Values estimated by a neural network

WPd₅Fe₃Y(10-11) surface (P6₃/mmc) by ML-BEEF-vdW, on RPBE's structures → adsorption energy ΔE_O calculated with the BEEF-vdW functional -1.45 eV
ScSbTe₃P₂S₇(11-20) surface (R3m) by ML-r2SCAN meta-GGA → ΔE_ads(NH₃) at the r²SCAN level -1.07 eV
Mo₃Zr(111) surface (Fm-3m) by an ML model of the study of adsorption in HSE06 (starting from r2SCAN+rVV10's structures) → CO adsorption energy (HSE06) -2.55 eV
Al₂Sc(131) surface (Cmmm) by an ML model of the study of adsorption in HSE06+D4 (starting from r2SCAN's structures) → sulfur adsorption energy E_ads at the HSE06-D4 level -2.94 eV
Ba3Ag4Ga4 (Immm), (001) surface by an ML model of the study of adsorption in HSE06+D4 (starting from r2SCAN's structures) → CH₃ adsorption energy (HSE06+D4) 0.41 eV
Ni₃Mo₂Si Laves phase(0001) surface by ML-RPBE → oxygen adsorption energy calculated with the RPBE functional -0.61 eV
RuHf₃(102) surface (P4/mmm) by ML-RPBE → hydrogen adsorption energy calculated with the RPBE functional -0.96 eV
Al₉Co₂Eu(10-12) surface (P6/mmm) by ML-RPBE → hydrogen adsorption energy calculated with the RPBE functional -0.52 eV
Co₂Dy₃Ge₃(010) surface (Cmcm) by ML-r2SCAN meta-GGA → hydrogen adsorption energy calculated with the r²SCAN functional -0.55 eV
Co₃Sc₂B(11-22) surface (P6₃/mmc) by ML-RPBE → hydrogen adsorption energy calculated with the RPBE functional -0.82 eV
VTi₅C₆(11-1) surface (C2/m) by ML-RPBE → oxygen adsorption energy calculated with the RPBE functional 0.26 eV
GdAs₃O₉(10-2) surface (P2₁/m) by an ML model of the study of adsorption in HSE06 (starting from r2SCAN+U's structures) → H₂O adsorption energy (HSE06) -1.17 eV